Machine-learning estimates, not calculations

| formula | space group | system | functional | remark | result |
|---|---|---|---|---|---|
| monoclinic HfO2 | P21/c | Cu_Hf-Be_i complex | surrogate HSE06 | shallow levels aren't counted | transition level for -1/-3 relative to the VBM 5.24 eV |
| wurtzite GaN | - | complex of a Be_i interstitial and a Mn atom at an interstitial site | ML-estimated HSE06 | - | binding energy, neutral complex from neutral partners 0.92 eV |
| β-Ga2O3 | C2/m | complex of carbon replacing an oxygen atom and phosphorus replacing a gallium atom | ML-HSE06 | - | binding energy of the pair in charge state +6 -1.39 eV |
| bixbyite In2O3 | Ia-3 | nearest-neighbor pair of Ge in place of one In atom and Be replacing an In atom | ML-predicted HSE06 | - | binding energy of the complex formed via Be_In(0) + Ge_In(+1) → Be_In–Ge_In(+1) 0.25 eV |
| GeO2 | P3121 | interstitial Cr atoms [0], α-quartz | estimated r2SCAN | - | migration barrier 0.82 eV |
| 4H-SiC | - | interstitially diffusing Ta in charge state +1 | surrogate HSE06 | - | activation energy for migration 2.5 eV |
| diamond-cubic Ge | Fd-3m | As on Ge's site next to interstitial K | estimated HSE06 | - | pair binding energy (As_Ge(+1) + K_i(+1) + 2 e⁻ → As_Ge–K_i(0)) 0.11 eV |
| ZrO2 | P21/c | migration of interstitial molybdenum, monoclinic, charge 0 | surrogate r2SCAN | - | hopping barrier for long-range diffusion 2.71 eV |
| zinc-blende InP | - | single Ga atom replacing P directly beside a single Sr atom replacing In | ML-HSE06 | - | binding energy for Ga_P(+4) + Sr_In(-1) → Ga_P–Sr_In(+3) 1.67 eV |
| theta-Al2O3 | C2/m | W_Al-Be_i complex | surrogate HSE06 | - | binding energy (positive if they attract) (Fermi level at the valence band's top) -2.37 eV |
| wurtzite ZnO | P63mc | C_O-Na_Zn complex | ML-HSE06 | - | binding energy (positive if they attract) (between neutral defects) 1.64 eV |
| bulk 2H-WS2 | - | Ga on W's site next to Zr on W's site | estimated HSE06 | shallow levels aren't counted | -2/-3 thermodynamic level (from VBM) 1.1 eV |
| MgO | Fm-3m | Cl_O-In_Mg pair | estimated HSE06 | - | charge-conserving binding energy for Cl_O(+1) + In_Mg(+1) → Cl_O–In_Mg(+2) -0.57 eV |
| zinc-blende GaAs | - | Ga_As-Mg_Ga pair | estimated HSE06 | - | binding energy of the complex formed via Ga_As(+1) + Mg_Ga(-1) → Ga_As–Mg_Ga(0) 0.71 eV |
| β-Si3N4 | P63/m | single Nb atom replacing Si paired with Zr on the Si sublattice at nearest-neighbour distance | ML-estimated HSE06 | - | Fermi-level-dependent binding energy at the conduction band's bottom -0.09 eV |
| 2H-MoS2 | P63/mmc | Li replacing a Mo atom paired with a K interstitial | ML-HSE06 | - | binding energy when E_F lies at the valence band's top 0.75 eV |